# Output of a DFT surrogate for known or invented materials (not simulated directly)

According to ML-DFT-HSE06, C26H32Cl2Ta4NiO2 (P-1) has a predicted E_gap of 2.92 eV. According to ML-DFT-HSE06, MnCrSe₄ (manganese chromium selenide) (P2/m) has a predicted E_gap of 0.00 eV. According to ML-DFT-HSE06, CsPb₂₆HSe₂₆ (Fm3̄m) has a predicted E_gap of 0.82 eV. According to ML-DFT-HSE06, Co₃MnSe₄ (cobalt manganese selenide) (Pm) has a predicted E_gap of 0.56 eV. According to ML-DFT-HSE06, CuUTe₂(AsTe₄)·4H₂O (P4/n) has a predicted E_gap of 1.05 eV. According to ML-DFT-HSE06, AgCd2GaS4 (I-42m) has a predicted E_gap of 2.11 eV. According to ML-DFT-HSE06, Ba₃Ir₂Si₄ (barium iridium silicide) (C2/m) has a predicted E_gap of 0.00 eV. According to ML-DFT-HSE06, PdGaF7 (P21/c) has a predicted E_gap of 3.08 eV. At the ML-DFT-HSE06 level, Cd₅Se₄S (R3̄m) shows a predicted E_gap of 0.59 eV. At the ML-DFT-HSE06 level, Cs₂Tl₂Pd₂BrCl₇ (P1̄) shows a predicted E_gap of 2.71 eV. At the ML-DD-r²SCANH with spin-orbit coupling level, Zn₄TiGe₂SiN₈ (P2₁) shows a predicted E_gap of 4.41 eV. At the ML-DFT-HSE06 level, intermetallic VGaTa₂ (I4/mmm) shows a predicted E_gap of 0.00 eV. At the ML-DFT-HSE06 level, NiSi₂O₅ (P1̄) shows a predicted E_gap of 5.00 eV. At the ML-HSEsol level, Y₆AlTe₃Se₂ (C2/m) shows a predicted E_gap of 0.00 eV. At the ML-DFT-HSE06 level, K₂Rb₃Sr₁₀Bi₃Pt₂O₂₅ (P2₁/c) shows a predicted E_gap of 2.15 eV. According to ML-evGW0, Zn3BeSi2O8 (C2) has a predicted E_gap of 6.68 eV.